These calculated values have been blurred a little, so none is exact

approximate HSE06 run on bixbyite diindium trioxide, Ti–vacancy defect pair (Ti_In–V_O) finished: pairing energy ((Ti_In–V_O)[1+] from Ti_In[1+] + V_O[1+] + e⁻, > 0 is attractive) = -0.23 eV
approximate r2SCAN run on wurtzite zinc monoxide, migration of the Ru interstitial, 2+ charge state (remark: At the highest saddle the closed shell isn't the lowest electronic state; If the spin changes on the way, to 4 unpaired electrons, the barrier in r2SCAN in the smaller cell could be as low as 1.13 eV; If the spin changes on the way, to 2 unpaired electrons, the barrier in r2SCAN could be as low as 1.01 eV; If the spin changes on the way, to 2 unpaired electrons, the barrier in HSE06 could be as low as 1.35 eV) finished: migration barrier in the (0 0 1) plane = 1.98 eV
approximate HSE06 run on zircon-type hafnium(IV) silicate, P–vacancy defect pair (P_Si–V_O) finished: E(1-/3-) - E_VBM = 6.02 eV
approximate HSE06 run on elemental silicon-I, Ge–Si defect pair (Ge_Si–Si_i) finished: pairing energy (neutral pair from neutral constituents, > 0 is attractive) = -0.26 eV
approximate HSE06 run on alpha-Al2O3 (R-3c), La on Al's site next to a vacancy of Al (remark: La_Al–v_Al(0) can rearrange into a lower defect; the host may rearrange around La_Al–v_Al(0); La_Al–v_Al can rearrange into a lower defect) finished: E(0/1-) - E_VBM = 2.34 eV
approximate HSE06 run on β-gallium sesquioxide, C–C defect pair (C_O–C_O) finished: E(1-/2-) - E_VBM = 3.06 eV
approximate HSE06 run on baddeleyite-type hafnium(IV) oxide, Ti–O defect pair (Ti_Hf–O_i) finished: pairing energy ((Ti_Hf–O_i)[2+] from Ti_Hf[0] + O_i[2+], > 0 is attractive) = 0.57 eV
approximate HSE06 run on m-zirconium(IV) oxide, C–Sr defect pair (C_O–Sr_Zr) finished: pairing energy (Fermi energy at the conduction band edge, > 0 is attractive) = -1.43 eV
approximate HSE06 run on 4H-SiC (P63mc), C on Si's site next to Mg on Si's site finished: pairing energy ((C_Si–Mg_Si)[1+] from C_Si[0] + Mg_Si[1+], > 0 is attractive) = 0.64 eV
approximate HSE06 run on AlN (P63mc), Cr migration by the interstitial mechanism, wurtzite, charge 0 (remark: At the highest saddle the closed shell isn't the lowest electronic state; If the spin changes on the way, to 4 unpaired electrons, the barrier in r2SCAN could be as low as 1.31 eV; If the spin changes on the way, to 4 unpaired electrons, the barrier in HSE06 could be as low as 1.23 eV; If the spin changes on the way, to 2 unpaired electrons, the barrier in r2SCAN in the smaller cell could be as low as 1.58 eV) finished: migration barrier in the (0 0 1) plane = 2.6 eV
approximate HSE06 run on hexagonal gallium mononitride, C–C defect pair (C_Ga–C_N) finished: pairing energy ((C_Ga–C_N)[0] from C_Ga[1+] + C_N[1-], > 0 is attractive) = 1.31 eV